cubic CsH(110)/tetragonal BaTiO3(110) by ML-r2SCAN+rVV10 (remark: this method failed a lab check) -> work of separation 0.96 J/m²
largely disordered AlHf on amorphous ZrO2 with 2 O/nm² between them by ML-DFT-r2SCAN (remark: a learned potential made the glass) -> unrelaxed work of separation 3.76 J/m²
Cs4HoFe3B3Se14 (space group P-1) by ML-DD-r2SCANH with spin-orbit coupling (remark: 4f levels left out) -> estimated band gap 1.90 eV
Li2CdGeO4 (space group Pc) by ML-DFT-r2SCAN -> static permittivity 7.1
Mg3CoGa2 (space group P4/mmm, No. 123), (001) facet by ML-DFT-r2SCAN -> work function 3.87 eV
Zn(0001) on LiAlO2(100) (γ-LiAlO2 structure) by ML-r2SCAN+rVV10 (remark: this method failed a lab check) -> work of separation 0.40 J/m²
Sc6Ge2SnS3 (space group C2/m, No. 12) by ML-DFT-r2SCAN -> shear modulus 47.8 GPa
amorphous 23.8Ga2O3·46.2ZrO2·20La2O3·10Ta2O5 by ML-r2SCAN with HSE06's shift (remark: a learned potential made the glass; this method failed a lab check) -> estimated Tauc gap 5.11 eV
FeRuF5 (space group C2/c, No. 15) by ML-r2SCAN+U -> energy of formation -2.13 eV/atom
Sr2Cu2O3 (space group C2/m, No. 12) by ML-r2SCANh (remark: without LO-TO splitting) -> top optical phonon 750 cm-1
CsInTe2 (space group I4/mcm) by ML-DFT-r2SCAN -> electronic permittivity by r2SCAN 6.03
LiCuHgSiS4 (space group I-4, No. 82), missing Cu atom by ML-r2SCAN with HSE06 band edges (remark: further charges may be stable) -> transition level above valence band (0/-1) 0.17 eV
F-43m BN(100) on P3121 GeO2(10-10) by ML-r2SCAN+rVV10 with HSE06 band edges -> valence offset (film less substrate) 2.31 eV
Zr4PdSi (space group Pm-3n, No. 223) by ML-r2SCAN, quasi-harmonic to first order -> mean linear thermal expansion at 300 K by r2SCAN 8.1 10⁻⁶/K
junction between In0.1875Ga0.8125As0.5625P0.4375 and GaAs1−xPx (x = 0.625), coherently strained to (001)-oriented GaP by ML-HSE06 + SOC (remark: this method failed a lab check) -> hole barrier from the first layer into the second 0.22 eV
amorphous 87.5SiO2·8.3CaO·4.2P2O5 by ML-r2SCAN+rVV10 (remark: a learned potential made the glass) -> Young's modulus 64 GPa